* Mg4O5Sr(101) surface in Cmcm: ML-DFT (PBEsol) surface energy 0.86 J/m²
* Mg3In4Se9 in C2, (001) surface, from the bulk band edges: ML-r2SCAN+rVV10 ionization potential 6.16 eV
* hexagonal NbAu2(10-10) covered by hexagonal TaB2(10-12): ML-r2SCAN+rVV10 (remark: this method failed a lab check) work of separation 4.67 J/m²
* NH4AgMnV2O7·3H2O in Cc: ML-r2SCAN+U and HSE06 static permittivity 8.5
* AgAsMnSr in P4/nmm: ML-r2SCAN meta-GGA bulk modulus 49.1 GPa
* CaSc2Si2 in Pnma: ML-r2SCAN meta-GGA bulk modulus 65 GPa
* Bi2SSe4Sn in P4/mmm: ML-HSE06 hybrid DFT estimated band gap 0.07 eV
* ZnxCd1−xSe (x = 0.6875)/In0.1875Al0.8125As0.4375P0.5625 heterojunction, (110) orientation, at the in-plane lattice constant of GaAs: ML-HSE06 + spin-orbit coupling (remark: this method failed a lab check) electron barrier from the first layer into the second 0.33 eV
* Al5Fe6Ta in Cmmm: ML-r2SCAN meta-GGA plasma frequency 2.19 eV
* amorphous silicon zirconium tantalum aluminum oxide (Zr/(Si+Zr+Ta+Al) = 0.26, Ta/(Si+Zr+Ta+Al) = 0.25, Al/(Si+Zr+Ta+Al) = 0.21): ML-r2SCAN+rVV10 (remark: a learned potential made the glass) density 4.78 g/cm³
* Y6Mg5In in Cmmm: ML-DFT (PBEsol) bulk modulus 48.0 GPa
* interface between Rh(001) and VN(110): ML-r2SCAN+rVV10 (remark: this method failed a lab check) work of separation 4.17 J/m²
* AlAs/Zn0.75Mg0.25S0.5625Se0.4375 heterojunction, (001) orientation, at the in-plane lattice constant of GaAs: ML-HSE06 + spin-orbit coupling (remark: this method failed a lab check) electron barrier from the first layer into the second -0.07 eV
* Mg4Al2Si4As3P7 in I212121, As on Si's site: ML-HSE06 hybrid DFT (remark: further charges may be stable) transition level above valence band (0/-1) 1.91 eV
* AgAlF6Zn in P-31c: ML-r2SCAN meta-GGA hole mass 7.2 m_e
* YScO3/CaxPb1−xSnO3 (x = 0.5) heterojunction, (001) orientation, at the in-plane lattice constant of KTa0.5Nb0.5O3: an ML model of a dielectric-dependent hybrid + spin-orbit coupling (remark: this method failed a lab check) electron barrier from the first layer into the second -2.54 eV
* single-layer BiOBr/Ti2CCl2: ML-r2SCAN+rVV10 unrelaxed work of separation 0.23 J/m²
* Hf2MnTa3Zn3 in R3m: ML-r2SCAN meta-GGA estimated band gap 0.00 eV
* SrCa3O4 in Pm-3m: ML-r2SCAN meta-GGA electronic permittivity by r2SCAN 3.53
* CsKCoMnS3 in C2/m: ML-r2SCAN meta-GGA energy of formation -1.12 eV per atom
* PdIrTe in P21/m: ML-r2SCAN meta-GGA estimated band gap 0.00 eV
* Bi2BrGdN4 in P4/mmm: ML-HSE06 hybrid DFT electronic permittivity 7.43
* AcLa3O12Sc2V2 in P21/c, T/K = 300: ML-r2SCAN+U isotopically pure lattice thermal conductivity 3.4 W/(m K)
* BaCdF7Ga in C2/c: ML-r2SCAN meta-GGA hole mass 13.7 m_e
* SnSe (tin selenide) in Pnma, I incorporated on the Se sublattice (I_Se): ML-r2SCAN+rVV10 with HSE06 band edges (remark: further charges may be stable) transition level above valence band (+1/0) 0.99 eV
* FeLaSn4(112) surface in I422: ML-r2SCAN meta-GGA work function 3.88 eV
* rhombohedral NaInS2(10-14) covered by cubic Al(111): ML-r2SCAN+rVV10 (remark: this method failed a lab check) work of separation 0.64 J/m²
* C5H5N3O4 in P21/c: ML-HSE06 hybrid DFT electronic permittivity 2.85
* YCu2SnSb in P4/nmm: ML-r2SCAN meta-GGA estimated band gap 0.00 eV
* As6CdNa15Zn2 in Pnn2: ML-HSE06 hybrid DFT estimated band gap 0.00 eV
* interface between Re(0001) and Sn-terminated SrSnO3(010): ML-r2SCAN+rVV10 with HSE06 band edges electron barrier 0.72 eV
* Pr2AlGaO6 in P-1: ML-r2SCAN+rVV10 hole mass 1.82 m_e